Machine-learning estimates, not calculations

crystal, theory, remark, work of separation [J/m^2]
trigonal CaZn₂As₂(101̄1) covered by L10 MnPt(001), ML-r²SCAN+rVV10, this method failed a lab check: work of separation, 2.13
CoAl(110)/RuO₂(110) (rutile structure) interface, ML-r²SCAN+rVV10, "this method has passed no lab check, and failed one on pairs that react", 3.07
Cmcm FeAl6(100) on I4/mmm TaNi2(001), ML-r²SCAN+rVV10, -, 4.2
cubic SrF₂(111) covered by β′-NbRu(110), ML-r²SCAN+rVV10, this method failed a lab check: work of separation, 1.09
Pm-3m ThRh3(100) on Pm-3m YbPd(110), ML-r²SCAN+rVV10, -, 3.43
P63/mmc Lu(10-11) on Pm-3m Sc3InN(110), ML-r²SCAN+rVV10, -, 2.26
orthorhombic K₂S₃(010) covered by tetragonal PdHg(110), ML-r²SCAN+rVV10, this method failed a lab check: work of separation, 0.67
Sc(0001)/YB₆(111) (calcium hexaboride structure) interface, ML-r²SCAN+rVV10, "this method has passed no lab check, and failed one on pairs that react", 3.08
Fm-3m Au(110) on P-62m Pd2Si(10-10), ML-r²SCAN+rVV10, -, 2.64
Cc Cu2SiSe3(010) on P63/mmc YSF(10-10), ML-r²SCAN+rVV10, -, 0.79
rhombohedral GaF₃(101̄4) covered by fcc Pt(111), ML-r²SCAN+rVV10, this method failed a lab check: work of separation, 0.61
Pm-3m TiIr3(100) on Pmmn RuB2(110), ML-r²SCAN+rVV10, -, 5.25
P4/nmm CaHBr(001) on Fm-3m PbS(100), ML-r²SCAN+rVV10, -, 0.22
tetragonal W₂B(101) covered by trigonal TiTe₂(0001), ML-r²SCAN+rVV10, -, 1.62
Rh(001)/Ti₅Si₃(101̄0) (Mn5Si3 structure) interface, ML-r²SCAN+rVV10, "this method has passed no lab check, and failed one on pairs that react", 5.6
P6/mmm YCu5(10-10) on P6/mmm VB2(10-11), ML-r²SCAN+rVV10, -, 3.01
defect chalcopyrite ZnIn₂Se₄(001) covered by orthorhombic SrZrO₃(010), ML-r²SCAN+rVV10, -, 1.05
Pnma IrGe(011) on P-3m1 CaMg2As2(0001), ML-r²SCAN+rVV10, this method failed a lab check: work of separation, 1.56
tetragonal TaAs(101) covered by pyrite-type PdAs₂(110), ML-r²SCAN+rVV10, -, 2.68
Fe(110)/PtSi(011) (MnP structure) interface, ML-r²SCAN+rVV10, "this method has passed no lab check, and failed one on pairs that react", 3.36
cubic PbSe(111) covered by trigonal Er₂O₂Se(0001), ML-r²SCAN+rVV10, -, 0.32
Pbam Y4C5(110) on P-3m1 La2O2S(0001), ML-r²SCAN+rVV10, this method failed a lab check: work of separation, 1.16
MAX-phase Ti₂AlN(0001) covered by orthorhombic Mo₂C(111), ML-r²SCAN+rVV10, -, 4.68
rhombohedral CaCO₃(0001) covered by rhombohedral Ti₂O₃(0001), ML-r²SCAN+rVV10, this method failed a lab check: work of separation, 1.3